Within an ML model of a dielectric-dependent hybrid+SOC, a PbTiO3/NaSb0.5Nb0.5O3 heterostructure, strained to K0.5Ag0.5Nb0.75Sb0.25O3 (001) (remark: this method failed a lab check) is found to have an electron barrier from the first layer into the second of 0.42 eV.
a β-Ga1.25Al0.75O3/β-Al1.25In0.5Ga0.25O3 heterostructure, strained to β-Al1.25Ga0.75O3 (001) was studied in an ML model of a dielectric-dependent hybrid+SOC (remark: this method failed a lab check), where its electron barrier from the first layer into the second equals -0.35 eV.